- Pd2Al3N (211) surface in No. 213: ML-r2SCAN meta-GGA work function Φ 4.27 eV
- Ga2MgSr2As4 (20-3) surface in No. 12: ML-r2SCAN meta-GGA work function Φ 3.69 eV